Machine-learning estimates, not calculations

m-HfO2, one Cu atom in an interstitial position in the first coordination shell of a single Na interstitial; surrogate HSE06 (remark: shallow levels aren't counted); -1/-2 level, VBM-referenced 5.67 eV
crystalline InGaZnO4, with Ga and Zn ordered in rows, Ag_Zn-Sn_In pair; surrogate HSE06 (remark: shallow levels aren't counted); thermodynamic +2/+1 level above the valence band 0.02 eV
monoclinic ZrO2 [P21/c], Ge on the Zr sublattice adjacent to one O atom in place of a host Zr atom; ML-predicted HSE06 (remark: shallow levels aren't counted); transition level for -4/-6 relative to the VBM 4.58 eV
wurtzite AlN, substitutional Ti on the Al site in the first coordination shell of a single O interstitial; estimated HSE06 (remark: shallow levels aren't counted); ε(+1/-1) − E_V 2.35 eV